Machine-learning estimates, not calculations

alpha-aluminum(III) oxide in R-3c, No. 167, P_Al–Re_Al center by estimated HSE06 hybrid DFT (remark: shallow levels aren't counted) → (3-/4-) charge transition level above the VBM 7.41 eV
α-quartz silicon(IV) oxide, Cu_i migration, singly negative by ML-predicted r2SCAN meta-GGA → migration barrier 0.22 eV
zinc blende ZnTe, Mg_i migration, net charge 0 by ML-HSE06 hybrid DFT → migration barrier 1.02 eV
ceria (CeO2) in Fm-3m, B on Ce's site next to Mg on Ce's site by ML-estimated HSE06 hybrid DFT → complex binding energy (energy released on pairing) for B_Ce^{-} + Mg_Ce^{0} → (B_Ce–Mg_Ce)^{-} 0.97 eV
h-boron nitride in P63/mmc, No. 194, Nb_B–W_B center by ML-estimated HSE06 hybrid DFT → complex binding energy (energy released on pairing) for Nb_B^{2+} + W_B^{2+} → (Nb_B–W_B)^{4+} -1.84 eV
4H-carborundum, migration of the Cd_Si–V_Si pair, triply negative by ML-estimated r2SCAN meta-GGA → migration barrier 3.24 eV
monoclinic gallium sesquioxide, Ba_Ga–P_Ga center by ML-predicted HSE06 hybrid DFT → complex binding energy (energy released on pairing) for Ba_Ga^{-} + P_Ga^{0} → (Ba_Ga–P_Ga)^{-} 0.71 eV
diamond cubic Si in Fd-3m, C on Si's site next to P on Si's site by ML-HSE06 hybrid DFT (remark: shallow levels aren't counted) → (+/0) charge transition level above the VBM 0.66 eV
ferroelectric orthorhombic hafnium(IV) oxide, Nb_Hf–Sc_Hf center by estimated HSE06 hybrid DFT → complex binding energy (energy released on pairing) for Nb_Hf^{4-} + Sc_Hf^{-} → (Nb_Hf–Sc_Hf)^{5-} -0.45 eV
fluorite-type calcium difluoride, migration of the Sb_Ca–V_Ca pair, singly positive by estimated r2SCAN meta-GGA → migration barrier 2.82 eV
HfSiO4 in I41/amd, Mn on Si's site next to a vacancy of Hf by ML-estimated HSE06 hybrid DFT (remark: shallow levels aren't counted) → (3+/2+) charge transition level above the VBM 0.21 eV
anatase titanium(IV) oxide, Cl_O–H_i center by surrogate HSE06 hybrid DFT (remark: shallow levels aren't counted) → (8+/4+) charge transition level above the VBM 0.7 eV